Surrogate-model predictions

* 4H-SiC, one N atom in place of a host C atom with one Cl atom in place of a host C atom as its nearest neighbour: ML-predicted HSE06 (remark: shallow levels aren't counted) transition level above valence band (+3/+2) 1.57 eV